Estimated by a model fitted to DFT

## Ge (Fd-3m), Ta(i) carrying total charge +1, diamond-cubic
ML-estimated HSE06 results
diffusion barrier: 1.7 eV

## hexagonal La2O3 (P-3m1), C on the O site paired with substitutional Si on the La sublattice
ML-estimated HSE06 results
remark: shallow levels aren't counted
(+3/+1) level measured from the valence band maximum: 3.18 eV

## zinc-blende SiGe, substitutional Sn on the Si site with a single Na atom replacing Ge as its nearest neighbour, an ordered alloy
estimated HSE06 results
energy gain upon Na_Ge(-2) + Sn_Si(0) → Na_Ge–Sn_Si(-2): 0.31 eV

## ZB GaAs, W_Ga-F_i complex
ML-estimated HSE06 results
remark: shallow levels aren't counted
ε(0/-1) above the valence band maximum: 1.28 eV

## Si2N2O, diffusing Cu interstitials, q = -1, orthorhombic
ML-predicted r2SCAN results
long-range migration barrier: 0.42 eV

## diamond cubic Si (Fd-3m), Ag_Si substitution paired with a Li interstitial
ML-predicted HSE06 results
remark: shallow levels aren't counted
thermodynamic charge transition level (+1/0) from the valence band: 0.36 eV

## wurtzite AlN, As on N's site next to Hf on Al's site
ML-estimated HSE06 results
defect-pair binding energy for As_N(+3) + Hf_Al(+1) → As_N–Hf_Al(+4): -1.02 eV

## θ-Al2O3, mobile interstitial Ru [+3]
surrogate HSE06 results
migration barrier: 1.26 eV

## LiTaO3 (R3c), I_i, q = +3, rhombohedral
surrogate HSE06 results
migration enthalpy: 1.9 eV

## hexagonal GaN, complex of the Cu_i defect and substitutional In on the Ga site at nearest-neighbour separation
estimated HSE06 results
complex binding energy with E_F at mid-gap: 0.1 eV

## zinc-blende ZnTe, complex of a Cu atom occupying a Zn site and Na at a Zn site
surrogate HSE06 results
binding energy associated with Cu_Zn(0) + Na_Zn(-1) → Cu_Zn–Na_Zn(-1): 0.12 eV

## bixbyite In2O3, Ga on O's site next to Sc on In's site
ML-HSE06 results
remark: shallow levels aren't counted
transition level above valence band (0/-1): 2.43 eV

## BN, vacancy-mediated Cl_N (V_N partner) in charge state +3, hexagonal
ML-estimated r2SCAN results
migration barrier: 4.17 eV

## rock-salt MgO, Be_i-K_i pair
ML-estimated HSE06 results
binding energy associated with Be_i(0) + K_i(+1) → Be_i–K_i(+1): 0.36 eV

## monoclinic HfO2, nearest-neighbor pair of a N atom at an interstitial site and a Hf interstitial
ML-HSE06 results
remark: shallow levels aren't counted
thermodynamic charge transition level (+3/+1) from the valence band: 2.91 eV

## zinc-blende GaP, H interstitial beside Mo replacing a Ga atom
ML-estimated HSE06 results
remark: shallow levels aren't counted
+1/0 ionization level above the VBM: 0.95 eV

## bulk 2H-WS2, first-neighbour pair formed by a single Li interstitial and the F_S substitutional defect
estimated HSE06 results
remark: shallow levels aren't counted
(+1/0) level measured from the valence band maximum: 0.66 eV

## β-Ga2O3 (C2/m), 1NN complex of the Zn_Ga substitutional defect with P at a site normally held by Ga
surrogate HSE06 results
neutral binding energy: 3.25 eV

## 4H-SiC, Bi_C-F_C pair
ML-estimated HSE06 results
pair binding energy for a Fermi level at mid-gap: 1.19 eV

## InGaZnO4 (P2/m), Zn vacancy beside Ag at a Ga site, an ordered alloy
ML-estimated HSE06 results
binding energy (positive if they attract) (Fermi level at the conduction band's bottom): -1.23 eV

## Nb (Im-3m), N in interstitial configuration, bcc
estimated r2SCAN results
long-range migration barrier: 1.13 eV

## 2H-MoS2 (P63/mmc), La-on-Mo substitution directly beside Fe at an interstitial site
ML-predicted HSE06 results
remark: shallow levels aren't counted
ε(+1/0) measured down from the conduction band edge: 0.58 eV

## tetragonal SrTiO3, Si_Sr substitution next to an extra, interstitial copper atom
ML-predicted HSE06 results
remark: shallow levels aren't counted
+3/+1 level, VBM-referenced: 2.94 eV

## monoclinic ZrO2, first-neighbour pair formed by the Ba_Zr substitutional defect and the Ca-on-Zr substitution
ML-estimated HSE06 results
binding energy when E_F lies at the host's own trapped hole's level: 1.28 eV